Neural-network predictions (not calculations).

When amorphous Si68Na19Ba8P5 oxide is calculated with ML-r2SCAN with HSE06's shift (remark: a learned potential made the glass; this method failed a lab check), the estimated optical band gap (Tauc) is 6.40 eV.
We ran ML-r2SCAN and HSE06 on tetragonal Li<sub>2</sub>Gd<sub>3</sub>SiAgO<sub>8</sub> (P4<sub>2</sub>/m) and found that its electronic part of the relative permittivity (ε<sub>el</sub>) is 3.79.
We ran ML-r²SCAN on TaMo4Cr (P4/mmm) and found that its heat of formation is 0.01 eV/atom.
When CsTaO3 (Pm-3m) is calculated with ML-r2SCAN+U (remark: without LO-TO splitting), the maximum zone-center phonon frequency (no LO-TO splitting) is 428 cm-1.